In0.125Al0.875P/Al0.8125Ga0.1875As on GaAs(001) by ML-HSE06 + SOC -> estimated energy gap of Al0.8125Ga0.1875As 1.97 eV
junction between InxGa1−xAs (x = 0.0625) and AlP on GaP(001) by ML-HSE06 + SOC -> estimated energy gap of AlP 2.21 eV
junction between In0.9375Al0.0625As0.875Sb0.125 and InSb on ZnTe(001) by ML-HSE06 + SOC -> estimated energy gap of InSb 0.129 eV
junction between Si1−xGex (x = 0.40625) and Si1−xGex (x = 0.34375) on Si(001) by ML-HSE06 + SOC -> estimated energy gap of Si0.65625Ge0.34375 0.87 eV
In0.375Ga0.625As0.1875Sb0.8125/In0.5625Ga0.4375As0.125P0.5625Sb0.3125 on GaSb(001) by ML-HSE06 + SOC -> estimated energy gap of In0.5625Ga0.4375As0.125P0.5625Sb0.3125 0.490 eV
junction between Si1−xGex (x = 0.53125) and Si1−xGex (x = 0.5625) on Si0.46875Ge0.53125(001) by ML-HSE06 + SOC -> estimated energy gap of Si0.4375Ge0.5625 0.96 eV
GaAs0.25Sb0.75/In0.375Al0.3125Ga0.3125As on GaSb(001) by ML-HSE06 + SOC -> estimated energy gap of In0.375Al0.3125Ga0.3125As 0.556 eV
junction between In0.25Al0.125Ga0.625As and AlAs on ZnSe(001) by ML-HSE06 + SOC -> estimated energy gap of AlAs 1.98 eV
junction between AlxGa1−xAs (x = 0.5625) and In0.75Al0.125Ga0.125As0.875P0.125 on GaAs(001) by ML-HSE06 + SOC -> estimated energy gap of In0.75Al0.125Ga0.125As0.875P0.125 0.83 eV
junction between InP and AlAs1−xSbx (x = 0.9375) on GaSb(001) by ML-HSE06 + SOC -> estimated energy gap of AlAs0.0625Sb0.9375 1.50 eV
junction between ZnTe and AlAs1−xSbx (x = 0.625) on CdSe(001) by ML-HSE06 + SOC -> estimated energy gap of AlAs0.375Sb0.625 1.40 eV
In0.1875Ga0.8125P0.5Sb0.5/AlAs on In0.0625Ga0.9375As(001) by ML-HSE06 + SOC -> estimated energy gap of AlAs 1.96 eV
junction between AlP and AlxGa1−xAs (x = 0.125) on InP(001) by ML-HSE06 + SOC -> estimated energy gap of Al0.125Ga0.875As 0.81 eV
junction between AlxGa1−xN (x = 0.0625) and InxAl1−xN (x = 0.375) on GaN(0001) by ML-HSE06 + SOC -> estimated energy gap of In0.375Al0.625N 2.69 eV
junction between GaAs and GaAs1−xPx (x = 0.8125) on GaSb(001) by ML-HSE06 + SOC -> estimated energy gap of GaAs0.1875P0.8125 0.363 eV
GaSb/In0.3125Al0.6875As0.625Sb0.375 on In0.625Al0.375As(001) by ML-HSE06 + SOC -> estimated energy gap of In0.3125Al0.6875As0.625Sb0.375 1.41 eV
Cd0.8125Mg0.1875S0.9375Te0.0625/In0.25Al0.75As on GaP0.375Sb0.625(110) by ML-HSE06 + SOC -> estimated energy gap of In0.25Al0.75As 1.82 eV
junction between InxAl1−xN (x = 0.125) and ZnO on ZnO(10−10) by ML-HSE06 + SOC -> estimated energy gap of ZnO 2.56 eV
junction between InxGa1−xAs (x = 0.625) and AlxGa1−xSb (x = 0.6875) on InP(001) by ML-HSE06 + SOC -> estimated energy gap of Al0.6875Ga0.3125Sb 0.97 eV
junction between In0.8125Ga0.1875As0.1875P0.8125 and Ge on InP(110) by ML-HSE06 + SOC -> estimated energy gap of Ge 0.234 eV
junction between InAs and AlP on AlP(001) by ML-HSE06 + SOC -> estimated energy gap of AlP 2.23 eV
junction between AlP1−xSbx (x = 0.8125) and InAs on AlSb(001) by ML-HSE06 + SOC -> estimated energy gap of InAs 0.205 eV
junction between In0.25Al0.5625Ga0.1875As and AlAs1−xSbx (x = 0.25) on InAs(001) by ML-HSE06 + SOC -> estimated energy gap of AlAs0.75Sb0.25 1.17 eV
junction between In0.1875Ga0.8125As0.25P0.75 and Hg0.25Zn0.75S0.625Se0.375 on Ge(110) by ML-HSE06 + SOC -> estimated energy gap of Hg0.25Zn0.75S0.625Se0.375 1.88 eV